None of the values below was calculated or measured; each is a machine-learned estimate of what the named method would yield. Some random noise has been added.

We report the surrogate hybrid DFT (HSE06) binding energy (positive if they attract) (between neutral defects) for Se on Ge's site next to interstitial S in zinc-blende SiGe (F-43m, an ordered alloy) as 2.0 eV.
The surrogate DFT (r2SCAN) value of the interface segregation energy (referenced to the dopant inside the semiconductor, negative if the best interface site attracts it) for an interface between a-Si0.9Ge0.1O2 and Si (001) containing Au at an interstitial site (remark: an idealized interface; a learned potential made the glass) is about -1.9 eV.
Going by surrogate DFT (r2SCAN), the interfacial segregation energy (energy at the preferred interface site, taking the semiconductor interior as zero) for interstitial Mn at an interface site in the HfGe2/Si (110) stack (remark: an idealized interface) should be about -1.7 eV.
For the interface between Nb (110) and tetragonal zirconia-structured HfO2 (101) containing C at a coverage of 1/4 ML (remark: not checked against measurements), surrogate DFT (r2SCAN) gives the relaxed film-substrate work of separation as about 1.74 J/m².
The surrogate r²SCAN+rVV10 number for the film-substrate work of separation (including relaxation, with the impurity remaining on the surface where it is more stable) of the Ir (001)-on-Na2O (111) interface carrying 2.9e14 O atoms per square centimetre (remark: this method failed a lab check: a work of adhesion's change between two substrates) is 1.1 J/m².
Density functional theory with surrogate DFT (r2SCAN) puts the best-site segregation energy for a substitutional C atom at the Ir2Si (Co2Si type)/Ge (110) interface (remark: an idealized interface) at -0.8 eV.
Surrogate hybrid DFT (HSE06) puts the complex binding energy (neutral pair from neutral constituents, positive = bound) for the (N_i + Pt_Ge) complex in zinc-blende Si0.5Ge0.5 (F-43m, alloy with ordered site occupancy) at about 0.81 eV.
Surrogate DFT (r2SCAN) predicts the solute segregation energy (energy with the dopant at its preferred interface site less that with it in the semiconductor) for interstitial N located at the Si (110)/SrSi (relaxed from COD 1538529) boundary (remark: an idealized interface) to be -3.5 eV.
According to surrogate hybrid DFT (HSE06), the binding energy E_b (neutral defects, energy cost of separating the pair) for the Mn(i)–H(Ge) complex in α-Ge equals 3.3 eV.
System: an interface between MoB (relaxed from COD 9008953) and SiGe (001) containing substitutional C (remark: an idealized interface); functional: surrogate DFT (r2SCAN); interfacial segregation energy: -0.8 eV.
What does surrogate r²SCAN+rVV10 give for the relaxed separation energy per unit area of the interface between NiAl (110) and rock salt-structured TaN (110) containing C at a dose of 6.1e14 cm^-2 (remark: this method has passed no lab check, and failed one on pairs that react)? 3.6 J/m².
What does surrogate r²SCAN+rVV10 give for the relaxed interfacial work of separation of the In (101)/ZrC (001) interface with S impurities at 7.2e14 cm⁻² (remark: this method has passed no lab check, and failed one on pairs that react)? 0.5 J/m².
Turning to an extra Mo atom between lattice sites where LaGe meets SiGe (110) (remark: an idealized interface), the surrogate DFT (r2SCAN) interface segregation energy (referenced to the dopant inside the semiconductor, negative if the best interface site attracts it) amounts to about -1.2 eV.
Note on a substitutional S atom at the plane of contact between Pt3Si and Ge (111) (remark: an idealized interface): segregation energy per dopant atom with surrogate DFT (r2SCAN) is about -2.53 eV.
